Ti4B2N (space group R-3m) by ML-r2SCAN meta-GGA -> resistivity times mean free path along worst axis 20.7 ×10⁻¹⁶ Ω m²
Cu2Ni6Fe (space group P-6m2) by ML-r2SCAN meta-GGA -> resistivity times mean free path along worst axis 10.9 ×10⁻¹⁶ Ω m²
Sn2Ag3Y (space group C2/m) by ML-r2SCAN meta-GGA -> resistivity times mean free path along worst axis 38.8 ×10⁻¹⁶ Ω m²
Ru2AlAs (space group P4/mmm) by ML-r2SCAN meta-GGA -> resistivity times mean free path along worst axis 16.6 ×10⁻¹⁶ Ω m²